# Output of a DFT surrogate for materials that may not exist (not calculations)

- Zr5Os2B8 (zirconium osmium boride) (Immm, orthorhombic): ML-DFT-r2SCAN N(EF) with SOC 0.244 per eV per atom
- Tl4GaBiS9 (thallium gallium bismuth sulfide) (P-3c1, trigonal): ML-r²SCAN shifted to the HSE06 gap photovoltaic efficiency limit of a 0.5 μm film from direct optical transitions 19.9 %